Mg₂Sn(111) on a PbS(110) substrate, fit 3 by ML-r2SCAN+rVV10 (remark: this method failed a lab check) → separation work 0.85 J m-2